At the ML-r2SCAN+rVV10 with HSE06 band edges level, tetragonal ZrO2(001) with a NbP(001) overlayer (remark: this method failed a lab check) shows a Schottky barrier Φ_n of 1.17 eV.
At the ML-r2SCAN+rVV10 with HSE06 band edges level, BiSe2(100) with a V2AlC(0001) overlayer (remark: this method failed a lab check) shows a Schottky barrier Φ_n of 0.58 eV.
According to ML-r2SCAN+rVV10 with HSE06 band edges, Ag2SeO4(111) with a β-W(100) overlayer (remark: this method failed a lab check) has a Schottky barrier Φ_n of 0.03 eV.
According to ML-r2SCAN+rVV10 with HSE06 band edges, Ca3WO6(10-1) with a SrPd5(10-10) overlayer (remark: this method failed a lab check) has a Schottky barrier Φ_n of 1.08 eV.
At the ML-r2SCAN+rVV10 with HSE06 band edges level, InF3(10-14) with a Co2Si(100) overlayer, lattice match 2 (remark: this method failed a lab check) shows a Schottky barrier Φ_n of 1.34 eV.
According to ML-r2SCAN+rVV10 with HSE06 band edges, YCrO3(001) with a Nb(100) overlayer (remark: this method failed a lab check) has a Schottky barrier Φ_n of 1.66 eV.
At the ML-r2SCAN+rVV10 with HSE06 band edges level, Cmmm Nb5B6(010) on Fm-3m Li3Sb(110) (remark: this method failed a lab check) shows a Schottky barrier Φ_n of 0.38 eV.
According to ML-r2SCAN+rVV10 with HSE06 band edges, BeSe(110) with a ZrSi(001) overlayer (remark: this method failed a lab check) has a Schottky barrier Φ_n of 1.39 eV.
At the ML-r2SCAN+rVV10 with HSE06 band edges level, Li3Sb(111) with a tetragonal MoO2(100) overlayer (remark: this method failed a lab check) shows a Schottky barrier Φ_n of 1.34 eV.
At the ML-r2SCAN+rVV10 with HSE06 band edges level, CaTiO3(010) with a Nb(110) overlayer (remark: this method failed a lab check) shows a Schottky barrier Φ_n of 0.32 eV.
According to ML-r2SCAN+rVV10 with HSE06 band edges, YPtSb(110) with a δ-NbN(100) overlayer (remark: this method failed a lab check) has a Schottky barrier Φ_n of 0.78 eV.
At the ML-r2SCAN+rVV10 with HSE06 band edges level, InGaP2(001) [zincblende (100)] with a MgAg(100) overlayer, lattice match 3 (remark: this method failed a lab check) shows a Schottky barrier Φ_n of 0.89 eV.
According to ML-r2SCAN+rVV10 with HSE06 band edges, Pm-3m ErMg(111) on Cmce Ba5Sb4(100) (remark: this method failed a lab check; 4f levels left out) has a Schottky barrier Φ_n of 0.17 eV.
According to ML-r2SCAN+rVV10 with HSE06 band edges, Sr2ZnN2(001) with a hexagonal NbN(10-10) overlayer, lattice match 2 (remark: this method failed a lab check) has a Schottky barrier Φ_n of 1.41 eV.
At the ML-r2SCAN+rVV10 with HSE06 band edges level, BiCuS2(001) with an Al(111) overlayer (remark: this method failed a lab check) shows a Schottky barrier Φ_n of 0.00 eV.
At the ML-r2SCAN+rVV10 with HSE06 band edges level, R32 Ni3Se2(01-12) on P-3m1 CaO2H2(0001) (remark: this method failed a lab check) shows a Schottky barrier Φ_n of 4.44 eV.
At the ML-r2SCAN+rVV10 with HSE06 band edges level, P-3m1 PtSe2(0001) on Pna21 MgSiN2(010) (remark: this method failed a lab check) shows a Schottky barrier Φ_n of 3.75 eV.
According to ML-r2SCAN+rVV10 with HSE06 band edges, Fm-3m DyH2(111) on Fm-3m CaF2(111), fit 2 (remark: this method failed a lab check; 4f levels left out) has a Schottky barrier Φ_n of 1.89 eV.
At the ML-r2SCAN+rVV10 with HSE06 band edges level, Sr3P4(110) with a Ta2C(01-11) overlayer (remark: this method failed a lab check) shows a Schottky barrier Φ_n of 0.51 eV.
According to ML-r2SCAN+rVV10 with HSE06 band edges, PrOCl(001) with a Sc3InN(100) overlayer (remark: this method failed a lab check; 4f levels left out) has a Schottky barrier Φ_n of 1.10 eV.
At the ML-r2SCAN+rVV10 with HSE06 band edges level, PbS(100) with an Ir(100) overlayer, lattice match 3 (remark: this method failed a lab check) shows a Schottky barrier Φ_n of 0.02 eV.
According to ML-r2SCAN+rVV10 with HSE06 band edges, GdTaO4(001) with a NbSb2(10-1) overlayer, lattice match 4 (remark: this method failed a lab check; 4f levels left out) has a Schottky barrier Φ_n of 1.58 eV.
According to ML-r2SCAN+rVV10 with HSE06 band edges, MgO(100) with a NbGa3(101) overlayer (remark: this method failed a lab check) has a Schottky barrier Φ_n of 3.01 eV.
At the ML-r2SCAN+rVV10 with HSE06 band edges level, ZnSb(001) with a Ti3Al(0001) overlayer (remark: this method failed a lab check) shows a Schottky barrier Φ_n of 0.51 eV.
According to ML-r2SCAN+rVV10 with HSE06 band edges, GaF3(0001) with an Al(100) overlayer (remark: this method failed a lab check) has a Schottky barrier Φ_n of 1.12 eV.
At the ML-r2SCAN+rVV10 with HSE06 band edges level, Sr2TiO4(001) with a WN(10-10) overlayer (remark: this method failed a lab check) shows a Schottky barrier Φ_n of 0.79 eV.
At the ML-r2SCAN+rVV10 with HSE06 band edges level, P213 RhSi(100) on Cmme Pb2OClF(010) (remark: this method failed a lab check) shows a Schottky barrier Φ_n of 0.60 eV.
According to ML-r2SCAN+rVV10 with HSE06 band edges, Cu2ZnGeSe4(001) with a LiPd(10-11) overlayer (remark: this method failed a lab check) has a Schottky barrier Φ_n of 0.14 eV.
According to ML-r2SCAN+rVV10 with HSE06 band edges, Fm-3m Pt(100) on F-43m AlSb(110) (remark: this method failed a lab check) has a Schottky barrier Φ_n of 0.97 eV.
According to ML-r2SCAN+rVV10 with HSE06 band edges, RbI(110) with a Nb21S8(100) overlayer (remark: this method failed a lab check) has a Schottky barrier Φ_n of 1.01 eV.
According to ML-r2SCAN+rVV10 with HSE06 band edges, Y3TaO7(110) with a RuO2(110) overlayer (remark: this method failed a lab check) has a Schottky barrier Φ_n of 3.09 eV.
At the ML-r2SCAN+rVV10 with HSE06 band edges level, P-62m Pd2Ge(10-10) on R-3m B6O(01-12) (remark: this method failed a lab check) shows a Schottky barrier Φ_n of 1.53 eV.